ML-r2SCAN meta-GGA gives AgAl3As2Se2 (space group P-4m2, tetragonal) a mh* of 0.98 m_e. an ML model of the study of a defect (r2SCAN+rVV10, against HSE06's band edges) predicts that O vacancy in Mg2HfO4 (space group I4/mmm) (remark: further charges may be stable) has a defect formation energy at mid-gap under the most favorable growth conditions of -0.95 eV. ML-r2SCAN meta-GGA predicts that the (100) surface of Mg6Zn5Ga (space group Immm) has a work function of 3.94 eV. an ML model of a learned potential predicts that a-Se-Sb-As-Ge (24 at.% Sb, 8 at.% As and 7 at.% Ge, balance Se) has a specific mass of 4.75 g/cm^3. ML-r2SCAN meta-GGA gives AgGeSb(30-31) (space group P-62m, hexagonal) a work function of 4.44 eV. an ML model of a dielectric-dependent hybrid with spin–orbit coupling gives NaSbO3/SrxCa1−xTiO3 (x = 0.5), strained to LaGaO3 (001) (remark: this method failed a lab check) a valence band discontinuity ΔEv (positive if higher in NaSbO3) of -1.07 eV. ML-r2SCAN+rVV10 predicts that amorphous titanium gallium oxide (Ga/(Ti+Ga) = 0.28) (remark: a learned potential made the glass) has an energy of formation ΔEf of -2.98 eV/atom. ML-r2SCAN+rVV10 with HSE06 band edges gives WC-type ZrTe (10-10) on top of cubic ZnO (100) (remark: this method failed a lab check) an electron barrier height of 1.20 eV.